These calculated values have been blurred a little, so none is exact.

The E_bind for Al_Si′ + V_O^{••} -> (Al_Si-V_O)^{•} (> 0 is attractive) that approximate PBE0 assigns to Al on the Si site neighboring an O vacancy (Al_Si–V_O) in sinoite (Si2N2O) is about 2.09 eV.
The approximate HSE06 E_bind for E_F = E_v + E_g/2 (> 0 is attractive) for Sr on the Hf site neighboring a H interstitial defect (Sr_Hf–H_i) in ordered Hf0.5Zr0.5O2 (Pc, no. 7, an ordered alloy) is about 0.23 eV.
This section concerns Si on the Hf site neighboring Ta on the Hf site (Si_Hf–Ta_Hf) in monoclinic HfO2 (remark: some electrons of Si_Hf–Ta_Hf(-3) may be the host's own; some electrons of Si_Hf(-2) may be the host's own), whose E_bind for Si_Hf′′ + Ta_Hf′ -> (Si_Hf-Ta_Hf)′′′ (> 0 is attractive) in approximate PBE0 is about -0.19 eV.
Here the E_bind for p-type limit, E_F = E_v (> 0 is attractive) for In on Ga's site next to O on As's site in zinc-blende GaAs (F-43m) is given by approximate HSE06 as 0.43 eV.
The approximate HSE06 result for the E_bind for Fermi level at the host's own trapped hole's level (> 0 is attractive) of Si on In's site next to a vacancy of In in bixbyite In2O3 (Ia-3) (remark: the host may rearrange around Si_In–v_In(+3); v_In(+2) can rearrange into a lower defect; the host may rearrange around v_In(+2)) is 1.1 eV.
Turning to Mg on the Hf site neighboring N on the O site (Mg_Hf–N_O) in baddeleyite-type HfO2 (remark: Mg_Hf–N_O(+3) has rearranged away from the named sites; the host may rearrange around N_O(+3)), the approximate HSE06 E_bind for Mg_Hf^{×} + N_O^{•••} -> (Mg_Hf-N_O)^{•••} (> 0 is attractive) amounts to about 3.1 eV.
If you need the E_bind for C_O′′ + Ta_Hf′ -> (C_O-Ta_Hf)′′′ (> 0 is attractive) for C on the O site neighboring Ta on the Hf site (C_O–Ta_Hf) in HfO2 (Pca21, no. 29), approximate HSE06 gives about 0.47 eV.
Modelling F on O's site next to W on In's site in InGaZnO4 (P2/m, an ordered alloy) (remark: F_O–W_In(+4) may not be converged; W_In(+3) may not be converged) with approximate HSE06, one finds that the E_bind for F_O^{•} + W_In^{•••} -> (F_O-W_In)^{••••} (> 0 is attractive) is -0.95 eV.
With exchange and correlation described by approximate r2SCAN, the E_bind for Sc_Hf′ + Ta_Hf′′′′ -> (Sc_Hf-Ta_Hf)′′′′′ (> 0 is attractive) for Sc on Hf's site next to Ta on Hf's site in HfZrO4 (Pc, an ordered alloy) (remark: some electrons of Sc_Hf–Ta_Hf(-5) may be the host's own; some electrons of Ta_Hf(-4) may be the host's own) is about -0.19 eV.
Question: For Y on the Hf site neighboring an O vacancy (Y_Hf–V_O) in monoclinic HfO2 (P21/c, no. 14) (remark: the host may rearrange around Y_Hf(+1)), what is the E_bind for Fermi level at the host's own trapped hole's level (> 0 is attractive) in approximate HSE06? Answer: 0.45 eV.
Applied to Ga on the Zr site neighboring Sr on the Zr site (Ga_Zr–Sr_Zr) in m-ZrO2, approximate HSE06 gives the E_bind for Ga_Zr′ + Sr_Zr′′ -> (Ga_Zr-Sr_Zr)′′′ (> 0 is attractive) as 0.05 eV.
This section concerns O on the C site neighboring a Si-on-C antisite defect (O_C–Si_C) in 4H-SiC, whose E_bind for p-type limit, E_F = E_v (> 0 is attractive) in approximate HSE06 is 0.14 eV.
For Zr on the Sc site neighboring an O vacancy (Zr_Sc–V_O) in C-type Sc2O3, approximate PBE0 gives the E_bind for Zr_Sc′ + V_O^{×} -> (Zr_Sc-V_O)′ (> 0 is attractive) as about 0.46 eV.
Property: E_bind for B_Si^{•} + Si_Hf^{•} -> (B_Si-Si_Hf)^{••} (> 0 is attractive); system: B on the Si site neighboring a Si-on-Hf antisite defect (B_Si–Si_Hf) in HfSiO4 (I41/amd, no. 141) (remark: the host may rearrange around B_Si–Si_Hf(+2)); approximate HSE06 value: about 1.46 eV.
Based on approximate PBE0, the E_bind for Lu_Hf′ + V_O′ -> (Lu_Hf-V_O)′′ (> 0 is attractive) for Lu on the Hf site neighboring an O vacancy (Lu_Hf–V_O) in baddeleyite-type HfO2 is estimated at about -0.01 eV.
Note on Sc on the Hf site neighboring a F interstitial defect (Sc_Hf–F_i) in monoclinic HfO2 (remark: Sc_Hf–F_i(0) can rearrange into a lower defect; the host may rearrange around Sc_Hf–F_i(0); Sc_Hf–F_i can rearrange into a lower defect; the host may rearrange around F_i(0); F_i can rearrange into a lower defect): E_bind for Sc_Hf^{×} + F_i^{×} -> (Sc_Hf-F_i)^{×} (> 0 is attractive) with approximate HSE06 is 0.63 eV.
The approximate r2SCAN result for the E_bind for Sr_Hf′′ + Ti_Hf′ -> (Sr_Hf-Ti_Hf)′′′ (> 0 is attractive) of Sr on the Hf site neighboring Ti on the Hf site (Sr_Hf–Ti_Hf) in ordered Hf0.5Zr0.5O2 (Pc, no. 7, an ordered alloy) is -0.23 eV.
